These calculated values have been blurred a little, so none is exact

When a C_Al substitution beside C replacing an Al atom in α-Al2O3 (R-3c) is calculated with approximate HSE06 (remark: C_Al–C_Al(-4) may not be converged; the host may rearrange around C_Al(-3)), the energy lowering upon pairing, C_Al(-3) + C_Al(-1) → C_Al–C_Al(-4) is 4.78 eV.